# Output of a DFT surrogate (not calculations)

Q: What does ML-r²SCAN with HSE06 band edges give for Ga2AsSb (110) with a VAu2 overlayer (remark: this method failed a lab check)?
A: The φBn is 0.2 eV.

Task: estimate the ML-r²SCAN with HSE06 band edges result for 6H-SiC (000-1) with a Pt5Ga3 overlayer (remark: this method failed a lab check).
Answer: φBn 0.9 eV

Task: estimate the ML-r²SCAN with HSE06 band edges result for Ti2N on Si(111), with segregated S (remark: this method failed a lab check).
Answer: φBn 0.4 eV

Q: What does ML-r²SCAN with HSE06 band edges give for Si (110) with a TaB overlayer, with interfacial Ti (remark: this method failed a lab check)?
A: The φBn is 0.5 eV.